Estimates only: a machine-learned model predicted what each named method would give, and no value below is a calculation or measurement. Some random noise has been added.

According to ML-estimated HSE, the E$_{b}$ (isolated defects minus complex) for neutral defects for Mn on Si's site next to O on Si's site in zinc-blende SiGe (F-43m, an ordered alloy) equals 1.64 eV.
The table lists the ML-estimated HSE association energy for neutral pair from neutral constituents (positive means attraction) for a substitutional ruthenium atom next to a substitutional vanadium atom in Si-I as 2.6 eV.
Our ML-estimated HSE estimate of the binding energy (positive if they attract) (between neutral defects) for the Cd-As pair (CdGe–AsGe) in zinc-blende GeSi (#216, ordered arrangement of the alloy atoms) is 1.3 eV.
The short answer is that the ML-estimated HSE binding energy Eb (positive means attraction) for neutral pair from neutral constituents for the C_Si–Au_Si pair in Si (silicon) is about 0.2 eV.
If ML-estimated HSE is used for Ba on Ge's site next to Sn on Ge's site in diamond-cubic Ge (Fd-3m), the resulting E_b (neutral pair from neutral constituents, positive means attraction) is about 0.1 eV.
Result for an interstitial C atom trapped by the dopant-decorated vacancy In2V in Ge, ML-estimated HSE level, trap binding energy (last interstitial only, all species neutral, positive if trapped): 4.2 eV.
At the ML-estimated HSE level, the association energy (energy released on pairing) for neutral pair from neutral constituents for the W_Ge-Sn_Ge complex in zinc-blende SiGe (F-43m, ordered alloy phase) is 0.2 eV.
In the ML-estimated HSE description of a pair made of a H atom occupying a Ge lattice site and a S interstitial in zinc-blende SiGe (an ordered alloy), the binding energy (positive if they attract) (between neutral defects) is 3.59 eV.
At the ML-estimated HSE level, the binding energy of the added interstitial for an interstitial S atom bound to the vacancy-dopant cluster Se2V in diamond cubic Si (Fd-3m) (remark: all defects neutral) is 3.69 eV.
